Surrogate-model predictions

Compound & Space group & Case & Functional & Migration barrier [eV] \\
\hline
Si3N4 & P63/m & C migration by the interstitial mechanism, β-phase, charge -2 & ML-predicted hybrid DFT (HSE06) & 1.12 \\
gallium arsenide & - & migration of the Pd interstitial, 2+ charge state & ML-predicted hybrid DFT (HSE06) & 0.71 \\
silicon carbide & No. 186 & Re–vacancy pair moving on the Si sublattice, 4H, 1- charge state & surrogate DFT (r2SCAN) & 4.25 \\
beryllium oxide & No. 186 & Cl–vacancy pair moving on the O sublattice, wurtzite, 1+ charge state & ML-hybrid DFT (HSE06) & 5.19 \\
IGZO & No. 10 & migration of the Y interstitial, ordered crystalline, 3+ charge state & ML-predicted DFT (r2SCAN) & 1.52 \\
indium oxide & No. 206 & migration of the Ru interstitial, bixbyite, 1+ charge state & ML-predicted DFT (r2SCAN) & 1.18 \\
zirconia & No. 14 & migration of the Zn interstitial, monoclinic, neutral charge state & surrogate hybrid DFT (HSE06) & 2.2 \\
yttrium oxide & No. 206 & P–vacancy pair moving on the Y sublattice, bixbyite, 1- charge state & ML-predicted hybrid DFT (HSE06) & 3.08 \\
zirconium silicate & No. 141 & migration of the S interstitial, zircon-type, neutral charge state & ML-estimated DFT (r2SCAN) & 0.52 \\
zinc selenide & - & migration of the Si interstitial, 2- charge state & ML-DFT (r2SCAN) & 0.9 \\
lithium tantalate & No. 161 & migration of the Si interstitial, rhombohedral, neutral charge state & ML-predicted DFT (r2SCAN) & 1.06 \\
Al2O3 & C2/m & Te migration by the interstitial mechanism, θ-phase, charge -2 & ML-DFT (r2SCAN) & 1.19 \\